Approximate values: calculated results with some random noise added.

The approximate HSE06+SOC number for the valence-band edge of GaAs₀.₆₈₇₅Sb₀.₃₁₂₅ above that of GaAs₀.₉₃₇₅Sb₀.₀₆₂₅ of GaSb₀.₃₁₂₅As₀.₆₈₇₅/GaSb₀.₀₆₂₅As₀.₉₃₇₅, (001) orientation, at the in-plane lattice constant of In₀.₂₅Ga₀.₇₅As is about 0.33 eV.
Our approximate HSE06+SOC estimate of the valence-band edge of GaAs₀.₀₆₂₅P₀.₉₃₇₅ above that of In₀.₁₈₇₅Al₀.₁₂₅Ga₀.₆₈₇₅P for GaP₀.₉₃₇₅As₀.₀₆₂₅/In₀.₁₈₇₅Al₀.₁₂₅Ga₀.₆₈₇₅P, (110) orientation, at the in-plane lattice constant of GaAs₀.₁₂₅P₀.₈₇₅ is 0.02 eV.
The short answer is that the approximate HSE06+SOC valence-band edge of Cd₀.₁₂₅Mg₀.₈₇₅Se₀.₈₇₅Te₀.₁₂₅ above that of CdS₀.₁₂₅Se₀.₈₇₅ for Cd₀.₁₂₅Mg₀.₈₇₅Se₀.₈₇₅Te₀.₁₂₅/CdSe₀.₈₇₅S₀.₁₂₅, (001) orientation, at the in-plane lattice constant of CdS₀.₁₂₅Se₀.₈₇₅ is about -0.55 eV.
Approximate HSE06+SOC | Ga₀.₃₁₂₅Al₀.₆₈₇₅P/Ga₀.₁₂₅Al₀.₈₇₅P, (001) orientation, at the in-plane lattice constant of Al₀.₇₅Ga₀.₂₅P | valence-band edge of Al₀.₆₈₇₅Ga₀.₃₁₂₅P above that of Al₀.₈₇₅Ga₀.₁₂₅P | -0.1 eV
In this work, the valence-band edge of Al₀.₆₈₇₅Ga₀.₃₁₂₅Sb above that of GaAs₀.₀₆₂₅Sb₀.₉₃₇₅ for Ga₀.₃₁₂₅Al₀.₆₈₇₅Sb/GaSb₀.₉₃₇₅As₀.₀₆₂₅, (001) orientation, at the in-plane lattice constant of GaSb at the approximate HSE06+SOC level is about -0.4 eV.
The approximate dielectric-dependent hybrid+SOC number for the valence-band edge of β-Al₁.₅Ga₀.₅O₃ above that of β-Al₁.₂₅Ga₀.₇₅O₃ of β-Ga₀.₅Al₁.₅O₃/β-Ga₀.₇₅Al₁.₂₅O₃, (2̄01) orientation, at the in-plane lattice constant of β-Al₁.₅Ga₀.₅O₃ (remark: this method failed a lab check: barrier for holes) is about 0.0 eV.
Going by approximate HSE06+SOC, the valence-band edge of Al₀.₆₂₅Ga₀.₃₇₅As₀.₈₁₂₅P₀.₁₈₇₅ above that of Al₀.₀₆₂₅Ga₀.₉₃₇₅As for Al₀.₆₂₅Ga₀.₃₇₅As₀.₈₁₂₅P₀.₁₈₇₅/Ga₀.₉₃₇₅Al₀.₀₆₂₅As, (110) orientation, at the in-plane lattice constant of GaAs should be -0.4 eV.
For Mg₀.₆₈₇₅Cd₀.₃₁₂₅S/ZnSe₀.₈₇₅S₀.₁₂₅, (001) orientation, at the in-plane lattice constant of Zn₀.₂₅Mg₀.₇₅S, the valence-band edge of Cd₀.₃₁₂₅Mg₀.₆₈₇₅S above that of ZnS₀.₁₂₅Se₀.₈₇₅ at the approximate HSE06+SOC level of theory is -1.12 eV.
The valence-band edge of Zn₀.₄₃₇₅Mg₀.₅₆₂₅Se above that of CdS₀.₈₁₂₅Se₀.₁₈₇₅ for Mg₀.₅₆₂₅Zn₀.₄₃₇₅Se/CdSe₀.₁₈₇₅S₀.₈₁₂₅, (110) orientation, at the in-plane lattice constant of InP, according to approximate HSE06+SOC, is -0.05 eV.
The approximate HSE06+SOC data give the valence-band edge of Al₀.₂₅Ga₀.₇₅N above that of Al₀.₁₂₅Ga₀.₈₇₅N for Ga₀.₇₅Al₀.₂₅N/Ga₀.₈₇₅Al₀.₁₂₅N, (0001) orientation, at the in-plane lattice constant of GaN (remark: this method failed a lab check: barrier for holes) as about 0.0 eV.
Here the valence-band edge of Al₀.₃₁₂₅Ga₀.₆₈₇₅As above that of GaAs₀.₉₃₇₅Sb₀.₀₆₂₅ for Ga₀.₆₈₇₅Al₀.₃₁₂₅As/GaSb₀.₀₆₂₅As₀.₉₃₇₅, (001) orientation, at the in-plane lattice constant of GaAs is given by approximate HSE06+SOC as about -0.22 eV.
Property: valence-band edge of Zn₀.₄₃₇₅Cd₀.₅₆₂₅S above that of GaAs; system: Cd₀.₅₆₂₅Zn₀.₄₃₇₅S/GaAs, (110) orientation, at the in-plane lattice constant of Ge; approximate HSE06+SOC value: -1.46 eV.
Approximate dielectric-dependent hybrid+SOC | AgTaO₃/La₀.₅Bi₀.₅Al₀.₂₅Sc₀.₇₅O₃, (001) orientation, at the in-plane lattice constant of SrTiO₃ | valence-band edge of AgTaO₃ above that of La₀.₅Bi₀.₅Al₀.₂₅Sc₀.₇₅O₃ | about -0.34 eV
The table lists the approximate HSE06+SOC valence-band edge of ZnSe₀.₃₇₅Te₀.₆₂₅ above that of Zn₀.₂₅Cd₀.₇₅S₀.₈₇₅Te₀.₁₂₅ for ZnTe₀.₆₂₅Se₀.₃₇₅/Zn₀.₂₅Cd₀.₇₅S₀.₈₇₅Te₀.₁₂₅, (110) orientation, at the in-plane lattice constant of InP as about 0.70 eV.
We report the approximate dielectric-dependent hybrid+SOC valence-band edge of β-Al₁.₅Ga₀.₅O₃ above that of β-AlGaO₃ for β-Ga₀.₅Al₁.₅O₃/β-AlGaO₃, (010) orientation, at the in-plane lattice constant of β-Al₀.₇₅Ga₁.₂₅O₃ (remark: this method failed a lab check: barrier for holes) as about 0.1 eV.
With approximate HSE06+SOC, the valence-band edge of GaSb above that of Al₀.₁₂₅Ga₀.₈₇₅Sb for GaSb/Ga₀.₈₇₅Al₀.₁₂₅Sb, (001) orientation, at the in-plane lattice constant of GaSb is about -0.2 eV.
Density functional theory with approximate dielectric-dependent hybrid+SOC puts the valence-band edge of CaZrO₃ above that of KTa₀.₇₅Nb₀.₂₅O₃ for CaZrO₃/KNb₀.₂₅Ta₀.₇₅O₃, (001) orientation, at the in-plane lattice constant of SrTiO₃ at about -0.1 eV.
